Output of a DFT surrogate for materials that may not exist:

Calculations on BaCa2TiO5 [#71] with ML-r2SCAN yield a minimum lattice contribution to the thermal conductivity of 1.45 W/m-K.

Calculations on Ti3Ga5Si2Au3 [I-4] with ML-r2SCAN (remark: probably metallic, and in good metals electrons carry most of the heat) yield a minimum lattice contribution to the thermal conductivity of 0.772 W/m-K.

Calculations on Mg2CuZn [Fm-3m] with ML-r2SCAN (remark: probably metallic, and in good metals electrons carry most of the heat) yield a minimum lattice contribution to the thermal conductivity of 0.92 W/m-K.

Calculations on Sr4Dy2ZnIr2 [Immm] with ML-r2SCAN (remark: probably metallic, and in good metals electrons carry most of the heat) yield a minimum lattice contribution to the thermal conductivity of 0.346 W/m-K.

With ML-r2SCAN, we obtain for Nb3V2Mo2 [#166] (remark: probably metallic, and in good metals electrons carry most of the heat) a minimum lattice contribution to the thermal conductivity of 0.93 W/m-K.

With ML-r2SCAN, we obtain for LaScGa4 [#166] (remark: probably metallic, and in good metals electrons carry most of the heat) a minimum lattice contribution to the thermal conductivity of 0.772 W/m-K.

Calculations on SrPtAsO6 [#149] with ML-r2SCAN yield a minimum lattice contribution to the thermal conductivity of 1.07 W/m-K.

With ML-r2SCAN, we obtain for Ba2Tb5PO12 [I41/amd] a minimum lattice contribution to the thermal conductivity of 1.10 W/m-K.

With ML-r2SCAN, we obtain for Sc6PtZn5 [#65] (remark: probably metallic, and in good metals electrons carry most of the heat) a minimum lattice contribution to the thermal conductivity of 0.87 W/m-K.

Calculations on TiCrTe3 [#148] with ML-r2SCAN+rVV10 (remark: probably metallic, and in good metals electrons carry most of the heat) yield a minimum lattice contribution to the thermal conductivity of 0.547 W/m-K.

Calculations on TlSc15Ta16O64 [#5] with ML-r2SCAN yield a minimum lattice contribution to the thermal conductivity of 1.46 W/m-K.

With ML-r2SCAN, we obtain for CsPO2N2H4 [#96] a minimum lattice contribution to the thermal conductivity of 0.779 W/m-K.

Calculations on Sr2CaCrO6 [P-1] with ML-r2SCAN yield a minimum lattice contribution to the thermal conductivity of 1.14 W/m-K.

Calculations on VAlSn [#63] with ML-r2SCAN (remark: probably metallic, and in good metals electrons carry most of the heat) yield a minimum lattice contribution to the thermal conductivity of 0.98 W/m-K.

Calculations on Ca5Al4Zn6Ag3Ir3 [P4/mmm] with ML-r2SCAN (remark: probably metallic, and in good metals electrons carry most of the heat) yield a minimum lattice contribution to the thermal conductivity of 0.679 W/m-K.

With ML-r2SCAN+rVV10, we obtain for PtAuBa4 [C2/m] (remark: probably metallic, and in good metals electrons carry most of the heat) a minimum lattice contribution to the thermal conductivity of 0.200 W/m-K.